Estimates, from a fitted model

Columns: ML-estimated E_g [eV]; ML-estimated atomic volume [Å³]
Cd0.95Mn0.05Al2Se4: 3.0, 25.4
Pd0.99Si0.01P4: 0.62, 17.44
Si0.2Ge0.8C: 2.7, 11.72
Sn0.18Ba0.82S: 2.6, 30.4
NaAsH2OF6: 6.4, 11.92
Rb3Li3.92Na0.08B7O14: 6.4, 12.23
Cs2Cd3S4: 3.2, 28.8
KLi0.8Cs0.2Se: 3.1, 27.4
Zr2N2O: 2.9, 12.31
SmPbO3: 2.1, 15.09
Sn0.99Cu0.01O2: 3.8, 11.82
Tb2Tl2In3Ag3Se10: 1.4, 25.7
Ca3Co2(SiO4)3: 3.2, 10.59
Cs2MgGe3S8: 3.2, 27.8
CuFeS3: 0.68, 17.61
Mn(NSiO)2: 4.4, 11.34
Cs2AgPS4: 2.8, 30.4
Fd-3m C0.1N0.9: 5.4, 14.69
Mg0.97Co0.03Cl2: 5.5, 22.2
Rb2SiAs2Se6: 1.8, 29.8
As0.4P0.6: 0.21, 20.6
NaAg0.75Li0.25ZnTe2: 1.6, 26.5
Ba2InPO6: 4.0, 13.39
Cd3Ga3Si2Bi3O16: 3.2, 13.03